ML estimates for possibly hypothetical materials (not first-principles results).

Within ML-r2SCAN with HSE06 band edges, a film of Fe2B on Ge (111) (remark: this method failed a lab check) is found to have an electron barrier of 0.5 eV. triclinic CuGeS2 [P-1, no. 2] was studied in ML-DFT-r2SCAN, where its shear modulus equals 21 GPa. H at an interstitial site in hexagonal SrCuO2 [P63/mmc, no. 194] was studied in ML-r2SCAN with HSE06 band edges (remark: further charges may be stable), where its transition level above valence band (+1/0) equals 1.7 eV. Within ML-DFT-r2SCAN, As dissolved in Ti at 700 K is found to have a free energy of segregation to grain boundaries of -0.5 eV. non-crystalline Zn0.27Sb0.3Te0.43 was studied in ML-DFT-r2SCAN (remark: a learned potential made the glass), where its static dielectric constant equals 27. Within ML-DFT-PBEsol, a (10-12)-oriented hexagonal Ti2YO surface [P63/mmc, no. 194] is found to have a work function of 3.3 eV. Fm-3m HfO2(110) on Fd-3m MgSc2S4(100) was studied in ML-r2SCAN+rVV10 (remark: this method failed a lab check), where its work of separation equals 1.3 J/m². amorphous Sb67Ge8Se25 was studied in ML-r2SCAN+rVV10 (remark: a learned potential made the glass), where its formation energy equals 0.0 eV/atom. monoclinic Sr2CeNpP4 [P2/m, no. 10] was studied in ML-r2SCAN+rVV10, where its hole mass equals 1.3 m_e. Within ML-r2SCAN+rVV10 with HSE06 band edges, the In (101)–PbI2 monolayer interface (remark: this method failed a lab check) is found to have an electron barrier of -0.3 eV. Within ML-DFT-HSE06, N on O's site in Zn2SiO4 [I-42d] (remark: further charges may be stable) is found to have a transition level above valence band (0/-1) of 3.0 eV. Within ML-DFT-r2SCAN, a LaHf/amorphous HfO2 gate stack (remark: a learned potential made the glass) is found to have a unrelaxed work of separation of 3.0 J/m². Within ML-DFT-r2SCAN, a (210)-oriented cubic Co2ZrGa surface [Fm-3m, no. 225] is found to have a work function of 3.8 eV. Within ML-r2SCAN+U, rhombohedral ZrCo4Se3F24 [R-3, no. 148] is found to have a mean electron effective mass of 24 electron masses. Within ML-DFT-r2SCAN, a (101)-oriented orthorhombic Cu2HfSe3 surface [Pmm2, no. 25] is found to have a surface energy of 0.3 J/m². a (113)-oriented orthorhombic La2Ni3Si surface [Fmmm, no. 69] was studied in an ML model of the study of adsorption in HSE06 (starting from r2SCAN's structures), where its adsorption energy of HCOO by HSE06 equals -3.2 eV.